A fitted model's guesses (not simulated directly)

When ScHf3N4 in P4/nmm is calculated with ML-DFT-r2SCAN, the ħω_p is 7.5 eV.
We ran ML-DFT-r2SCAN on Sc2TaH3Pd9W4 in P4/mmm and found that its ħω_p is 4.1 eV.
We ran ML-DFT-r2SCAN on intermetallic Li2Ag3 in No. 139 and found that its ħω_p is 7.4 eV.
When intermetallic KPt2In2 in No. 139 is calculated with ML-r2SCAN+rVV10, the ħω_p is 5.4 eV.
When intermetallic Ti3Ni4 in No. 12 is calculated with ML-DFT-r2SCAN, the ħω_p is 2.7 eV.
When Ca8CuIn2 in Cm is calculated with ML-DFT-r2SCAN, the ħω_p is 1.7 eV.
We ran ML-DFT-r2SCAN on intermetallic Sr5Zr8Al12Ir5 in No. 6 and found that its ħω_p is 2.0 eV.
When intermetallic Zr4Pd2Mg5 in No. 10 is calculated with ML-DFT-r2SCAN, the ħω_p is 2.8 eV.
When MnV2N4 in I41/a is calculated with ML-DFT-r2SCAN, the ħω_p is 1.8 eV.
When Mn15Zn4Al in P4/mmm is calculated with ML-DFT-r2SCAN, the ħω_p is 3.2 eV.
We ran ML-DFT-r2SCAN on BaBi10Zn2 in Fmmm and found that its ħω_p is 4.0 eV.
We ran ML-DFT-r2SCAN on intermetallic Ti2Pd3Cu2 in No. 115 and found that its ħω_p is 3.1 eV.